Q: What does ML-r2SCAN+rVV10 give for Cu₂Al₄Te₃Se₃Br₂ (space group P4/nmm)?
A: The estimated Eg^dir (with SOC) is 1.41 eV.

Q: What does ML-r2SCAN+rVV10 give for MgP₂Se₄ (space group C2/m)?
A: The Debye characteristic temperature from the first moment of the phonon spectrum is 356 K.

Q: What does ML-DFT-r2SCAN give for AlCu₂Mg₂ (space group P4/mbm)?
A: The Im(ε) at 633 nm is 16.5.

Task: estimate the ML-DFT-r2SCAN result for Au₃Pd₂Sc₂ (space group C2/m).
Answer: interband ε2 at 5 eV 8.35

Task: estimate the ML-DFT-r2SCAN result for CaAlAsO (space group P63mc).
Answer: volume 18.7 Å3/atom

Q: What does ML-r2SCAN+rVV10 give for C16H19ClO3S (space group P-1)?
A: The estimated Eg^dir (with SOC) is 3.78 eV.

Task: estimate the ML-r2SCAN+rVV10 result for Sr4Sc4SnTe3S3 (space group R3).
Answer: lowest plasmon excitation energy 14.4 eV

Task: estimate the ML-DFT-r2SCAN result for Ru₅Al₂TaZr₂ (space group R3m).
Answer: universal anisotropy 0.069